Estimates, from a fitted model

Bear in mind that Rh₀.₈₃Ru₀.₁₇ (Fm-3m) has an ML-estimated Debye characteristic temperature of 554 kelvin.

Bear in mind that Tm10Mn6Sn3S17 has an ML-estimated Debye characteristic temperature of 269 kelvin.